Approximate values from a learned model for possibly hypothetical materials (not calculations)

NiCu₈Sr₇O₁₆ (space group #8) by ML-r2SCAN+U -> CBM effective mass 1.76 m_e
AcNaS₃ (space group #8) by ML-r2SCAN+rVV10, without spin-orbit coupling, over all directions -> CBM effective mass 0.66 m_e